# Machine-learning estimates for materials that may not exist

Q: What does ML-r²SCAN give for CaHfF₆ [P-1, #2] (T = 300 K)?
A: The volumetric specific heat at constant volume is 2.1 MJ/(m³ K).

Task: estimate the ML-r²SCAN result for SrGeSeO₆ [P312, #149] (T = 300 K).
Answer: volumetric specific heat at constant volume 2.3 MJ/(m³ K)

Task: estimate the ML-r²SCAN result for SrAs₂O₄ [P4₂/mbc, #135] (T = 300 K).
Answer: volumetric specific heat at constant volume 1.9 MJ/(m³ K)

Task: estimate the ML-r²SCAN+rVV10 result for LiSrGdS₃ [C2/m, #12] (T = 300 K).
Answer: volumetric specific heat at constant volume 1.7 MJ/(m³ K)

Q: What does ML-r²SCAN+rVV10 give for Cs₂RbNa₃Li₃Sb₃ [P-1, #2] (T = 300 K)?
A: The volumetric specific heat at constant volume is 1.2 MJ/(m³ K).

Q: What does ML-r²SCAN give for Sr4Hf3IrO12 [P-1] (at 300 K)?
A: The volumetric specific heat at constant volume is 2.6 MJ/(m³ K).

Q: What does ML-r²SCAN give for Cs₃GeSe₃ [C2/c, #15] (T = 300 K)?
A: The volumetric specific heat at constant volume is 1.1 MJ/(m³ K).

Task: estimate the ML-r²SCAN result for Al₅Se₄ [P2₁/c, #14] (T = 300 K).
Answer: volumetric specific heat at constant volume 1.5 MJ/(m³ K)

Task: estimate the ML-r²SCAN result for ordered PbSe₀.₂₅S₀.₇₅ [P-43m, #215] (T = 300 K).
Answer: volumetric specific heat at constant volume 1.4 MJ/(m³ K)

Task: estimate the ML-r²SCAN+rVV10 result for RhPS4 [P-1] (at 300 K).
Answer: volumetric specific heat at constant volume 1.6 MJ/(m³ K)

Q: What does ML-r²SCAN give for Ba₂NiAlN₃ [C2/m, #12] (T = 300 K)?
A: The volumetric specific heat at constant volume is 1.9 MJ/(m³ K).

Task: estimate the ML-r²SCAN result for Ag₂CdGeSe₂S₂ [Fmm2, #42] (T = 300 K).
Answer: volumetric specific heat at constant volume 1.6 MJ/(m³ K)

Task: estimate the ML-r²SCAN result for Sr₈MnSi₂O₁₄ [P-4, #81] (T = 300 K).
Answer: volumetric specific heat at constant volume 2.3 MJ/(m³ K)

Q: What does ML-r²SCAN give for KCa₂IO₆ [P2₁/c, #14] (T = 300 K)?
A: The volumetric specific heat at constant volume is 2.3 MJ/(m³ K).

Task: estimate the ML-r²SCAN result for Li₂BeO₂ [P2₁/c, #14] (T = 300 K).
Answer: volumetric specific heat at constant volume 3.2 MJ/(m³ K)

Task: estimate the ML-r²SCAN result for Ra₃Bi₆WO₂₁ [Cm, #8] (T = 300 K).
Answer: volumetric specific heat at constant volume 2.1 MJ/(m³ K)

Task: estimate the ML-r²SCAN result for Li₃OI [Pm-3m, #221] (T = 300 K).
Answer: volumetric specific heat at constant volume 2.5 MJ/(m³ K)

Task: estimate the ML-r²SCAN result for Th₃Sc₂Fe₂O₁₂ [R3c, #161] (T = 300 K).
Answer: volumetric specific heat at constant volume 2.7 MJ/(m³ K)

Task: estimate the ML-r²SCAN result for Y₂SnS₅ [Pm, #6] (T = 300 K).
Answer: volumetric specific heat at constant volume 1.7 MJ/(m³ K)

Q: What does ML-r²SCAN+rVV10 give for InTe₆Br₃ [R-3c, #167] (T = 300 K)?
A: The volumetric specific heat at constant volume is 1.2 MJ/(m³ K).

Task: estimate the ML-r²SCAN result for Cu₂SiTeO₂ [Imm2, #44] (T = 300 K).
Answer: volumetric specific heat at constant volume 2.1 MJ/(m³ K)

Q: What does ML-r²SCAN give for Ca₉Hf₇Cu₂O₂₄ [R-3m, #166] (T = 300 K)?
A: The volumetric specific heat at constant volume is 2.4 MJ/(m³ K).

Task: estimate the ML-r²SCAN+rVV10 result for Mn₂SiPdSeS₄ [C2/m, #12] (T = 300 K).
Answer: volumetric specific heat at constant volume 1.8 MJ/(m³ K)

Q: What does ML-r²SCAN give for RbAlTe₂ [I4/mcm, #140] (T = 300 K)?
A: The volumetric specific heat at constant volume is 1.1 MJ/(m³ K).

Q: What does ML-r²SCAN give for Hg₄OF₆ [P4₂/nmc, #137] (T = 300 K)?
A: The volumetric specific heat at constant volume is 2.5 MJ/(m³ K).

Task: estimate the ML-r²SCAN+rVV10 result for CuCd₂AlTe₄ [I-42m, #121] (T = 300 K).
Answer: volumetric specific heat at constant volume 1.3 MJ/(m³ K)

Task: estimate the ML-r²SCAN result for Na₄Cd₂Ge₃O₁₀ [C2/c, #15] (T = 300 K).
Answer: volumetric specific heat at constant volume 2.4 MJ/(m³ K)

Task: estimate the ML-r²SCAN+rVV10 result for Ag₂AlWTe₄ [I-42m, #121] (T = 300 K).
Answer: volumetric specific heat at constant volume 1.3 MJ/(m³ K)

Task: estimate the ML-r²SCAN+rVV10 result for In₂TeS₂ [I4₁md, #109] (T = 300 K).
Answer: volumetric specific heat at constant volume 1.2 MJ/(m³ K)

Q: What does ML-r²SCAN give for ordered Cd₀.₅Zn₀.₅S [I-42d, #122] (T = 300 K)?
A: The volumetric specific heat at constant volume is 1.7 MJ/(m³ K).

Task: estimate the ML-r²SCAN+rVV10 result for boron disulfide [P-1, #2] (T = 300 K).
Answer: volumetric specific heat at constant volume 1.4 MJ/(m³ K)

Q: What does ML-r²SCAN give for Y₃FeO₆ [Cmc2₁, #36] (T = 300 K)?
A: The volumetric specific heat at constant volume is 2.5 MJ/(m³ K).